Estimated by a model fitted to DFT

1. monoclinic HfO2, F_i interstitial next to an extra, interstitial Fe atom: ML-predicted HSE06 (remark: shallow levels aren't counted) E(0/-1) − E_VBM 3.86 eV